Estimates from a network trained on simulations (not calculations):

HfMoN2 in P-1, (20-1) surface / ML-r²SCAN / surface energy γ 1.72 J/m2
Ti (0001)/AlF3 (10−10) stack / ML-r²SCAN+rVV10 (remark: this method failed a lab check) / work of interfacial separation per unit area 1.45 J/m2
Sr3Te2S in #139, neutral vacant S site, S-rich limit / ML-r²SCAN+rVV10 / ΔE_f 5.19 eV
Mo5Si3 in P63/mcm / ML-r²SCAN / G 116 GPa
amorphous Si56Ti30Ca9B5 oxide / ML-r²SCAN+rVV10 (remark: a learned potential made the glass) / density ρ 2.69 g/cc
Zr5Al4 in P63/mcm, neutral Al vacancy, Al-rich / ML-r²SCAN / ΔE_f 2.40 eV
1L-BiOI/VTe2 interface / ML-r²SCAN+rVV10 / W_ad (unrelaxed) 0.23 J/m2
AgSnGe3TeO12 in P1 / ML-HSE / optical permittivity ε_opt 3.82